an ML model of a learned potential gives 57.1SiO$_2$·24.3La$_2$O$_3$·18.6Y$_2$O$_3$ glass a density of 4.66 g/cm³.

ML-r2SCAN meta-GGA predicts that the cesium cadmium palladium oxide Cs$_2$Cd$_3$PdO$_6$ in Cm, monoclinic (at 300 K) has an isotopically pure lattice thermal conductivity of 2.10 W/(m K).